A fitted model's guesses for possibly hypothetical materials (not simulated directly):

When Pbcn Mo2C(101) on Pm-3m SrZrO3(100), fit 3 is calculated with ML-r2SCAN+rVV10 with HSE06 band edges (remark: this method failed a lab check), the p-type Schottky barrier is 3.40 eV.